Estimates for ideal, clean interfaces

1. Cr(110)/Al-ended Ta2AlC(0001) interface: surrogate r2SCAN+rVV10 (remark: this method has passed no lab check, and failed one on pairs that react) work of separation 3.74 J/m²